Within ML-r2SCAN+rVV10, the interface between Na(110) and Al-terminated LiAlO2(101) (remark: this method failed a lab check) is found to have an ideal work of separation (W_sep) of 1.14 J/m².

the interface between Be(0001) and SnO2-terminated BaSnO3(001) was studied in ML-r2SCAN+rVV10 (remark: this method failed a lab check), where its ideal work of separation (W_sep) equals 1.86 J/m².

Al3Sc(111) on Hf-ended SrHfO3(101) (orthorhombic perovskite structure) was studied in ML-r2SCAN+rVV10 (remark: this method failed a lab check), where its ideal work of separation (W_sep) equals 1.35 J/m².

Within ML-r2SCAN+rVV10, the interface between Bi(0001) and MoB2(10−14) (remark: this method failed a lab check) is found to have an ideal work of separation (W_sep) of 1.16 J/m².